Estimates, from a fitted model

For each compound: ML-estimated band gap [eV]; ML-estimated formation enthalpy [eV/atom]; ML-estimated atomic volume [Å³]
KAg5(PS4)2: 2.56 -0.44 22.0
I-43m Sr4P6N12S: 4.88 -1.20 14.33
Bi1 Se3 Sr1: 0.71 -1.07 28.6
Cs2In6S3Te14: 1.34 -0.47 35.3
Cd0.99Bi0.01O: 2.47 -1.32 13.03
Ba1 O4 Pt1 Zn1: 2.21 -1.79 14.35
PdSe1.8S0.2: 0.62 -0.27 21.1
In2FeS3.4Se0.6: 1.28 -0.69 22.8
Ho0.8Tb0.2FeO3: 2.01 -2.86 11.43
Cs2HgSe1.88Te0.12: 2.62 -1.01 40.3
Fddd Ba2Ge3Br: 1.04 -1.07 31.1
SrNd3Te2Cl3O9: 3.76 -2.67 17.51
Fe1 O1 P1 (P2_1/c): 0.52 -1.23 10.88
Fe2 O6 Rb2 Se1: 2.36 -1.66 16.39
Ag8 Se6 Si1: 1.09 -0.23 21.9
Mo0.97Fe0.03S2: 1.80 -0.96 17.59
Ca0.96Sr0.04Mg2Sb2: 1.22 -0.81 28.6
Cs2 Se11 Sr1 V2: 1.22 -0.90 30.2
Ba1.88Sn0.12GaSbS5: 2.36 -1.40 26.8
K3SbS3 (potassium trithioantimonate(III)): 2.80 -1.14 30.2
In1 N1 Nb2 Te5: 0.34 -0.48 26.7
F-43m MnS0.58Se0.42: 3.06 -0.93 22.2
LiAs0.9Sb0.1Se2: 1.12 -0.63 22.1
Pbcn BaBeCl4: 7.79 -2.37 26.4